{"compound": "PdCu/InAlAs2(001) Schottky contact", "method": "ML-r2SCAN with HSE06 band edges", "remark": "this method failed a lab check", "electron barrier [eV]": 0.6}
{"compound": "GePtZn", "space_group": "P4/nmm", "method": "ML-PBEsol + spin-orbit coupling", "phonon-limited resistivity at 300 K [μΩ cm]": 23}
{"compound": "Rb2Gd2Np2AgCl19", "space_group": "P-1", "method": "ML-r2SCAN+rVV10", "mean electron effective mass [m_e]": 15}
{"compound": "Br in Ag at 700 K", "method": "ML-r2SCAN", "free energy of segregation to grain boundaries [eV]": -0.5}